ML-DFT (r2SCAN) predicts that V2GeC in P63/mmc has a square root of the mean-square Fermi velocity of 3.78 ×10⁵ m/s.